Estimated by a model fitted to DFT

ScB12(110) covered by ThIr5(10-10)
functional: surrogate r2SCAN+rVV10
ideal work of separation (W_sep): 4.3 J/m^2

LaCu2(10-11) covered by Tl(10-11)
functional: surrogate r2SCAN+rVV10
ideal work of separation (W_sep): 1.5 J/m^2

Ge2Sb2Te5(0001) covered by LaB6(111)
functional: surrogate r2SCAN+rVV10
remark: this method failed a lab check: work of separation
ideal work of separation (W_sep): 0.5 J/m^2

Pa-3 PdAs2(110) on Fm-3m HoAs(100)
functional: surrogate r2SCAN+rVV10
ideal work of separation (W_sep): 1.2 J/m^2

TaBO4(110) covered by ScAs(100)
functional: surrogate r2SCAN+rVV10
remark: this method failed a lab check: work of separation
ideal work of separation (W_sep): 0.7 J/m^2

LaB6(111) covered by Os(0001)
functional: surrogate r2SCAN+rVV10
ideal work of separation (W_sep): 3.4 J/m^2

Ag2BaS2(0001) covered by Mo(111)
functional: surrogate r2SCAN+rVV10
remark: this method failed a lab check: work of separation
ideal work of separation (W_sep): 2.6 J/m^2

Fm-3m Rh(100) on Fm-3m Co2FeSi(100)
functional: surrogate r2SCAN+rVV10
ideal work of separation (W_sep): 6.3 J/m^2

FePt(001) covered by HfMo2(110)
functional: surrogate r2SCAN+rVV10
ideal work of separation (W_sep): 4.8 J/m^2

SrTe(100) covered by TiRe(100)
functional: surrogate r2SCAN+rVV10
remark: this method failed a lab check: work of separation
ideal work of separation (W_sep): 1.4 J/m^2

MoSi2(101) covered by Ta(110)
functional: surrogate r2SCAN+rVV10
ideal work of separation (W_sep): 4.6 J/m^2

CoSb3(110) covered by BaPd(111)
functional: surrogate r2SCAN+rVV10
remark: this method failed a lab check: work of separation
ideal work of separation (W_sep): 1.6 J/m^2